Machine-learning estimates, not calculations

compound & theory & remark & result \\
\hline
Fm-3m Au(110) on R-3m Ca2PI(10-14) & surrogate r²SCAN+rVV10 & this method failed a lab check: work of separation & ideal work of separation (W$_{sep}$) 1.47 J/m2 \\
PdCoO$_{2}$(01$\bar{1}$2)/CdAs$_{2}$(100) interface & surrogate r²SCAN+rVV10 & this method failed a lab check: work of separation & ideal work of separation (W$_{sep}$) 0.98 J/m2 \\
P63/mmc WB2(10-12) on Pmmn Ag3Sn(100) & surrogate r²SCAN+rVV10 & - & ideal work of separation (W$_{sep}$) 2.25 J/m2 \\
CuAl$_{2}$(101)/ZnPdF$_{6}$(0001) interface & surrogate r²SCAN+rVV10 & this method failed a lab check: work of separation & ideal work of separation (W$_{sep}$) 5.18 J/m2 \\
Nb$_{4}$O$_{5}$(100)/OsSi(110) interface & surrogate r²SCAN+rVV10 & this method failed a lab check: work of separation & ideal work of separation (W$_{sep}$) 4.4 J/m2 \\
Ni$_{3}$P(110)/Dy(10$\bar{1}$0) interface & surrogate r²SCAN+rVV10 & - & ideal work of separation (W$_{sep}$) 3.35 J/m2 \\
Fm-3m BaF2(111) on Pcca BiGaO3(001) & surrogate r²SCAN+rVV10 & - & ideal work of separation (W$_{sep}$) 0.63 J/m2 \\
ZrSe$_{2}$(0001)/RbLaSe$_{2}$(10$\bar{1}$4) interface & surrogate r²SCAN+rVV10 & - & ideal work of separation (W$_{sep}$) 0.35 J/m2 \\
NiSb(10$\bar{1}$0)/body-centered cubic W(100) interface & surrogate r²SCAN+rVV10 & - & ideal work of separation (W$_{sep}$) 3.21 J/m2 \\
Pnma LaInO3(100) on Fm-3m Li2Se(110) & surrogate r²SCAN+rVV10 & - & ideal work of separation (W$_{sep}$) 1.27 J/m2 \\
film of V(110) on Sr-ended SrSnO$_{3}$(010) (orthorhombic perovskite structure) & surrogate r²SCAN+rVV10 & this method failed a lab check: a work of adhesion's change between two substrates & separation work 1.56 J/m2 \\
V(110)/NaBr(100) interface & surrogate r²SCAN+rVV10 & this method failed a lab check: work of separation & ideal work of separation (W$_{sep}$) 0.51 J/m2 \\